{"compound": "a-GeSbTe (atomic ratio Ge:Sb:Te = 14:13:73)", "method": "ML-r²SCAN+rVV10", "remark": "a learned potential made the glass", "Young's modulus [GPa]": 20.7}
{"compound": "Ga3AlO6", "space_group": "R-3", "system": "Si on Ga's site", "method": "ML-DD-RSH-CAM", "remark": "further charges may be stable", "donor level (0/+1) above Ev [eV]": 6.75}
{"compound": "Ba3O9PuSc2", "space_group": "#164", "method": "ML-r²SCAN+U", "hole mass [m0]": 5.1}
{"compound": "Cu4NiPd", "space_group": "#123", "method": "ML-r2SCAN", "formation enthalpy [eV/atom]": -0.01}
{"compound": "MgZr2Zn2", "space_group": "P4/mbm", "method": "ML-r2SCAN", "estimated VBM–CBM gap [eV]": 0.00}
{"compound": "largely disordered La3Cr/a-Al2O3 stack", "method": "ML-r2SCAN", "remark": "a learned potential made the glass", "work per unit area to separate the interface without relaxation [J/m^2]": 3.64}
{"compound": "Sr2Os(OH)8", "space_group": "P21/c", "method": "ML-r2SCAN", "hole mass [m0]": 20.3}
{"compound": "Ca6Sn2Bi6O19", "space_group": "Ccce", "system": "(001) surface, from the bulk band edges", "method": "ML-HSE06", "valence band maximum below the vacuum level [eV]": 5.34}
{"compound": "BaF6GaIn", "space_group": "#156", "system": "chromium-on-gallium substitution", "method": "ML-r²SCAN with HSE06 band edges", "remark": "further charges may be stable", "donor level (0/+1) above Ev [eV]": 1.48}
{"compound": "AgCa3F20Hf3", "space_group": "#176", "system": "(10-10) surface", "method": "ML-r2SCAN", "surface energy [J/m^2]": 0.50}
{"compound": "Ag2OSe2Sn", "space_group": "#36", "system": "(110) surface, from the bulk band edges", "method": "ML-r²SCAN+rVV10", "valence band maximum below the vacuum level [eV]": 5.66}
{"compound": "LaGaO3/AgTaO3 interface, coherently strained to (001)-oriented Y0.5Bi0.5ScO3", "method": "an ML model of a dielectric-dependent hybrid + spin-orbit coupling", "remark": "this method failed a lab check", "barrier height for electrons going from LaGaO3 to AgTaO3 [eV]": -1.63}